Surrogate-model predictions

Q: What does estimated r2SCAN+rVV10 give for Y(0001) deposited on C-terminated Ti₃AlC(111) (antiperovskite structure) (remark: this method has passed no lab check, and failed one on pairs that react)?
A: The work of interfacial separation per unit area is 3.43 J m-2.